Formula	Theory	Remark	Young's modulus (Y) [GPa]
amorphous BaO–CaO–Al2O3 (60.7 mol% BaO, 34.6 mol% CaO, 4.7 mol% Al2O3)	ML-r2SCAN+rVV10	a learned potential made the glass	46.3